{"formula": "amorphous As34Ge37Te29", "xc": "ML-r²SCAN+rVV10", "remark": "a learned potential made the glass", "mean bond length [Å]": 2.568}
{"formula": "Ga4Fe5Ru8Rh5", "sg": "P2/m", "xc": "ML-DFT (r2SCAN)", "wavelength (dip in reflectance) [nm]": 535}